Estimated by a model fitted to DFT

At the estimated DFT-HSE06 level, the (Na_Hf + C_Hf) complex in monoclinic HfO2 (No. 14) (remark: shallow levels aren't counted) shows a transition level below conduction band (-5/-7) of 0.06 eV. According to estimated DFT-HSE06, interstitial Li next to interstitial Na in diamond-cubic Ge (Fd-3m) (remark: shallow levels aren't counted) has a transition level below conduction band (+2/0) of 0.13 eV.